Estimates from a network trained on simulations for real and hypothetical materials (not first-principles results).

Compound  Space group  Theory  Result
CaTiN2  P4/nmm  ML-r²SCAN  electron Fröhlich coupling constant 1.05
GaNiZn2  Fm-3m  ML-r²SCAN  abs. cross section per particle volume (small sphere in water, 700–1350 nm) 6.29 μm²/μm³